| Compound | Symmetry | Case | Theory | Remark | Result |
|---|---|---|---|---|---|
| o-CsCu5S3 | - | - | ML-DFT-HSE06 | - | estimated energy gap 1.1 eV |
| RuSb2 | Pnnm, No. 58 | point defect Rh_Sb, growth conditions most conducive to defect formation | ML-r²SCAN with HSE06 band edges | further charges may be stable | formation energy with the Fermi level at midgap 2.4 eV |
| CdBe4O5 | I-4, No. 82 | (120) face | ML-r²SCAN+rVV10 | - | IP 6.4 eV |
| Lu2TaSnO6 | P2_1/c, No. 14 | point defect V_O | ML-DFT-HSE06 | further charges may be stable | trap level Et − Ev (+/0) 0.6 eV |
| Cs3SiP3 | C2/m, No. 12 | - | ML-r²SCAN+rVV10 | - | formation energy -0.6 eV per atom |
| La3ZnAl2 | P4/mmm, No. 123 | - | ML-DFT-r2SCAN | - | formation energy -0.4 eV per atom |
| Ta2Se contact to monolayer MoSSe (Se side down) | - | - | ML-r²SCAN+rVV10 with HSE06 band edges | this method failed a lab check | Schottky barrier to the conduction band 0.4 eV |
| In0.1875Al0.0625Ga0.75As/In0.875Ga0.125As0.375P0.625 heterojunction, strained to In0.3125Ga0.6875As (110) | - | - | ML-HSE06 + SOC | this method failed a lab check | ΔEc (In0.875Ga0.125As0.375P0.625 relative to In0.1875Al0.0625Ga0.75As) 0.0 eV |
| CsAu3Ga2 | Amm2, No. 38 | - | ML-DFT-r2SCAN | - | bulk modulus 55 GPa |
| LiBaAgSiS4 | I-4, No. 82 | - | ML-DFT-HSE06 | - | estimated energy gap 2.9 eV |
| NaTi2W4Bi2 | I4/mmm, No. 139 | - | ML-DFT-r2SCAN | - | elastic shear modulus 37 GPa |
| AlIn3Te16Pd4 | R-3m, No. 166 | (0001) face | ML-DFT-r2SCAN | - | specific surface energy 0.1 J m⁻² |
| HfAgSi | F-43m | - | ML-DFT-r2SCAN | - | formation energy -0.1 eV per atom |
| amorphous Si49Al37Fe14 oxynitride with 50% N | - | - | ML-r²SCAN+rVV10 | a learned potential made the glass | density 3.2 g/cc |
| TaZn7 | Im-3m, No. 229 | (110) face | ML-DFT-r2SCAN | - | specific surface energy 1.4 J m⁻² |
| MnB4O7 | Pmn2_1, No. 31 | - | ML-r²SCAN+U | - | formation energy -2.6 eV per atom |